Predictions of a model fitted to DFT for real and hypothetical materials

* silicon yttrium aluminum oxide glass (Y/(Si+Y+Al) = 0.41, Al/(Si+Y+Al) = 0.14): ML-r2SCAN with HSE06's shift (remark: a learned potential made the glass; this method failed a lab check) estimated Tauc bandgap E<sub>g</sub> 6.31 eV